Values estimated by a neural network for materials that may not exist (not calculations)

With ML-r2SCAN with HSE06 band edges, we obtain for Br incorporated on the O sublattice in monoclinic zinc tungsten oxide (remark: further charges may be stable) a trap level Et − Ev (0/-) of 3.92 eV. Calculations on CdZrSnS4 [Imma, no. 74] with ML-r2SCAN, quasi-harmonic to first order yield a direction-averaged linear expansion coefficient αL(300 K) computed with the r2SCAN functional of 10.4 ppm/K. Calculations on Sn3(P2O7)2 [P21/c, no. 14] with ML-r²SCAN yield a bulk modulus of 32.9 GPa. With ML-r²SCAN, we obtain for the (211) face of BaSrHfPuO6 [F-43m, no. 216] a surface energy σ of 1.30 J m-2. With ML-r2SCAN+rVV10, we obtain for Sn0.65W0.16Hf0.14In0.05O2.135 glass (remark: a learned potential made the glass) a dens. of 6.96 g/cm3. Calculations on Zr15SbO7N17 [P1, no. 1] with ML-r²SCAN (remark: without LO-TO splitting) yield a highest optical phonon frequency at Γ of 769 1/cm. Calculations on Na2SnSe3 [C2/m, no. 12] with ML-HSE06 yield a formation energy per atom of -0.90 eV/atom. With ML-r2SCAN+rVV10, we obtain for Ni(001) on 4H-type SiC(10−10) (remark: this method failed a lab check) a reversible work per unit area to separate the interface into two free surfaces of 3.75 J m-2. Calculations on β-In0.5Ga1.5O3/β-In0.25Ga1.75O3 on β-Ga2O3(010) with an ML model of a dielectric-dependent hybrid with spin–orbit coupling (remark: this method failed a lab check) yield a CBM of β-In0.25Ga1.75O3 relative to β-In0.5Ga1.5O3 of 0.27 eV. Calculations on Sc5Cu2Ga5 [C2/m] with ML-r²SCAN yield a formation energy per atom of -0.56 eV/atom. With ML-r²SCAN, we obtain for a stack with a mixed oxide of beryllium (75%) and thulium (25%) between amorphous SiO2 and amorphous HfO2 (remark: a learned potential made the glass; this method failed a lab check; the HfO2 is largely crystalline) a threshold-voltage change (ΔVTH) of -0.036 V. Calculations on K2ThAl2O7 [C2/m, no. 12] with ML-HSE06 yield an estimated E_gap of 4.51 eV. Calculations on largely disordered Pb3Ti on amorphous Al2O3 with ML-r²SCAN (remark: a learned potential made the glass; this method failed a lab check) yield an effective work function of 3.91 eV. Calculations on K3LiBe2H8 [P-3m1] with ML-r²SCAN yield a shear modulus of elasticity of 15.0 GPa. Calculations on a crystalline Ta3TlN4 gate electrode on a-HfO2 with ML-r²SCAN (remark: a learned potential made the glass; this method failed a lab check) yield an effective work function of 4.25 eV. Calculations on a dilute Y solute in Cu [Fm-3m] with ML-r²SCAN yield an impurity solution energy relative to its pure element of 1.07 eV. With ML-r²SCAN, we obtain for glassy B34Mo13Zr53 (remark: a learned potential made the glass; the modulus is about 15% above a fully relaxed glass's) a Young's modulus of elasticity of 133 GPa. With ML-r²SCAN, we obtain for SiMgOxNy glass (Si:Mg = 82:18, O:N = 93:7) (remark: a learned potential made the glass) an estimated band gap Eg including band-tail states of 4.05 eV. With ML-r²SCAN, we obtain for Ti2GaGeC [Pnma, no. 62] a formation energy per atom of -0.62 eV/atom. Calculations on barium selenite [C2, no. 5] with ML-r²SCAN yield an effective mass of electrons of 2.05 m₀. With ML-r²SCAN, we obtain for a neutral N vacancy in WZr6N3 [P21/m] (N-rich) a formation energy of 3.88 eV. Calculations on the (100) face of WSb2O6 [Pc, no. 7] with ML-r²SCAN yield a surface energy σ of 0.51 J m-2. With ML-r²SCAN, we obtain for Ti15Co12Mo5Rh3W3 [C2/m, no. 12] a plasma frequency of 2.28 eV. With ML-HSE06, we obtain for Sr2UO5 [R32, no. 155] an estimated E_gap of 4.14 eV. Calculations on BSiYOxNy glass (B:Si:Y = 42:32:26, O:N = 82:18) with ML-r²SCAN (remark: a learned potential made the glass) yield a zero-frequency dielectric constant of 8.3. Calculations on the junction between InxGa1−xSb (x = 0.3125) and In0.4375Al0.5625As0.6875Sb0.3125 grown on GaSb(110) with ML-HSE06 with spin–orbit coupling (remark: this method failed a lab check) yield a VBM of In0.3125Ga0.6875Sb relative to In0.4375Al0.5625As0.6875Sb0.3125 of 0.69 eV. Calculations on the NiTe2–1L-Bi2Se3 interface with ML-r2SCAN+rVV10 yield a Wad (unrelaxed) of 0.29 J m-2. Calculations on amorphous Fe81La19 oxynitride with 15% N with ML-r2SCAN+rVV10 (remark: a learned potential made the glass) yield a dens. of 5.57 g/cm3. Calculations on a ZnSiN2(100) (Pna21)/SnSe(010) (Cmcm) heterostructure with ML-r2SCAN+rVV10 with HSE06 band edges yield a VBM of ZnSiN2 relative to SnSe of -2.11 eV. With ML-r2SCAN with HSE06 band edges, we obtain for PtSn on AlN(000-1) (remark: this method failed a lab check) an electron injection barrier of 3.25 eV. With ML-r²SCAN, we obtain for CuIrAs4 [P2/m, no. 10] an electron-phonon resistivity at 300 K of 40.6 μΩ·cm. With ML-r²SCAN, we obtain for NiPdCu6 [P4/mmm, no. 123] a plasma frequency of 6.08 eV.